SbOBr (2L); ML-r2SCAN+rVV10 (remark: this method failed a lab check); work of separation 0.278 J m⁻²
V2SiSe4 [Pnma], neutral v(Se), μ_Se at the Se-rich limit; ML-r2SCAN+rVV10; ΔEf 3.18 eV
Nd2Cd6PoS11 [P3m1]; ML-DFT (r2SCAN); electron effective mass m* 0.46 m₀
Nb2VN3(10-10) [P-3m1]; ML-DFT (r2SCAN); work function φ 4.03 eV
ZrN on InGaP2(001); ML-DFT (r2SCAN); interface energy per unit area 1.26 J m⁻²
amorphous B0.8Hf0.2O1.6 on GaN; ML-r2SCAN with hybrid band edges (remark: a learned potential made the glass; this method failed a lab check); electron injection barrier 3.85 eV
InSe(0001) (P63/mmc)/L-Mg2NF(001) junction; ML-r2SCAN+rVV10 (remark: this method failed a lab check); work of separation 0.35 J m⁻²
a-SiO2/crystalline Nb3VN4 interface; ML-DFT (r2SCAN) (remark: a learned potential made the glass; this method failed a lab check); effective work function (EWF) 3.68 eV
amorphous Ti50W30La20 oxide; ML-r2SCAN+rVV10 (remark: a learned potential made the glass); dens. 5.39 g/cm3
a-Ni41Cu33Al16P10; ML-DFT (r2SCAN) (remark: a learned potential made the glass); formation energy -0.25 eV atom⁻¹
CdGa4As4O [R3m], migration of the cadmium vacancy, ion charge: 2, path: the easiest; ML-HSE06 on a learned potential's paths; migration energy 0.91 eV
non-crystalline 30.7B2O3–44.4HfO2–24.8TiO2 (mol%); ML-r2SCAN with HSE06's shift (remark: a learned potential made the glass; this method failed a lab check); predicted Tauc optical gap 4.37 eV
YIn3O6 [Ia-3], neutral V(In), μ_In at the In-rich limit; ML-DFT (r2SCAN); ΔEf 8.77 eV
Co15IrPt56 [Cm]; ML-DFT (r2SCAN); predicted Eg 0.00 eV
a-Ta89Y11; ML-DFT (r2SCAN) (remark: a learned potential made the glass); dens. 14.26 g/cm3
KSc12Al4Tl3Ge4S32 [P21/c]; ML-DFT (r2SCAN) (remark: without LO-TO splitting); highest Γ-point phonon frequency 487 1/cm
Cr [Im-3m], isolated Mn solute atom; ML-DFT (r2SCAN); impurity solution energy relative to its pure element 0.26 eV
Ti2V2Cu2W2O15 [C2/m]; ML-r2SCAN+U (remark: without LO-TO splitting); highest Γ-point phonon frequency 876 1/cm
CaCdAg2Sb2 [P63mc]; ML-r2SCAN+rVV10; shear modulus μ 19.3 GPa
SrGa2S4 [P21/c], Ga(i); ML-r2SCAN with HSE06 band edges (remark: further charges may be stable); (0/-) acceptor level above the valence band 2.72 eV
CoPd5 [Cmmm]; ML-DFT (r2SCAN); E_f -0.01 eV atom⁻¹
Ti2NbAl2InCuTc [P21/m]; ML-DFT (r2SCAN); predicted Eg 0.00 eV
Zr2Nb7Pb [R-3m]; ML-DFT (r2SCAN); predicted Eg 0.00 eV
Ca3GaAlGe2 [Imm2], Ge and Ca on each other's sites, charge: 0; ML-DFT (r2SCAN); energy cost of swapping two nearby atoms 3.86 eV